# Estimates from a network trained on simulations for known or invented materials (not calculations)

When a HfMo₃O(312) slab in No. 123 is calculated with ML-r²SCAN+rVV10, the work function is 3.87 eV.
We ran ML-r²SCAN on a learned potential's paths on O vacancy migration in C₁₆H₁₂O₁₀ in No. 2 (ion charge: 2, path: the easiest) and found that its migration barrier is 0.95 eV.
When CsNa2P in Pmmn is calculated with ML-HSE06 hybrid DFT, the estimated band gap is 0.89 eV.
We ran ML-PBEsol+U on Mo₂Sr₃O₇ in No. 69 and found that its electronic permittivity is 6.13.
We ran ML-r²SCAN+rVV10 with HSE06 band edges on TiS₃ monolayer contacted by Au (111) (remark: this method failed a lab check) and found that its electron barrier is 0.28 eV.
When the (110) surface of Cu9AgGe7H3Pd11 in I-4m2 is calculated with ML-r²SCAN+rVV10, the surface energy is 1.35 J/m².
We ran ML-r²SCAN+rVV10 with HSE06 band edges on ScRh₃ (111)/hexagonal GaN (101̄0), coincidence cell 2 (remark: this method failed a lab check) and found that its electron barrier is 1.29 eV.
When RuGdSrBaO₆ in No. 33 is calculated with ML-r2SCAN meta-GGA (remark: without LO-TO splitting), the highest zone-center phonon frequency is 758 cm⁻¹.
When a Pb (111) coating on ZnWO₄ (010) is calculated with ML-r²SCAN+rVV10 (remark: this method failed a lab check), the work of separation is 0.42 J/m².
We ran ML-HSE06+SOC on the interface of Al₀.₅₆₂₅Ga₀.₄₃₇₅As₀.₄₃₇₅Sb₀.₅₆₂₅ with In₀.₃₁₂₅Al₀.₆₈₇₅As₀.₅₆₂₅Sb₀.₄₃₇₅, (001) orientation, at the in-plane lattice constant of InP (remark: this method failed a lab check) and found that its hole barrier from the first layer into the second is 0.06 eV.
We ran ML-r²SCAN+rVV10 on SnAlAg₂Se₄ in No. 82 and found that its bulk modulus is 50.2 GPa.
We ran an ML model of the study of a defect (r²SCAN+rVV10, against HSE06's band edges, with one trapped carrier's self-interaction removed) on the Ti_Ta defect in TaBa₃As₃O in No. 62 (remark: further charges may be stable) and found that its defect's formation energy in mid-gap, under the growth that favours it is 0.26 eV.
When Bi₁₃O₂₀ in No. 197 is calculated with ML-r²SCAN+rVV10, the formation energy is -1.30 eV per atom.
We ran ML-HSE06+SOC on Si0.8125Ge0.1875/In0.125Ga0.875As on Ge(001) (remark: this method failed a lab check) and found that its hole barrier from the first layer into the second is 0.01 eV.
We ran ML-r2SCAN meta-GGA on BaMg₃Al₆Si₃Pb₂O₂₁ in No. 14 and found that its formation energy is -3.01 eV per atom.
We ran ML-r2SCAN meta-GGA on AlP (001) with a TaNi₂Ga overlayer and found that its interface energy is 0.91 J/m².